Surrogate-model predictions

Task: estimate the surrogate HSE06 result for diffusing Mo interstitials, q = +2 in 4H-SiC.
Answer: rate-limiting migration barrier 3.17 eV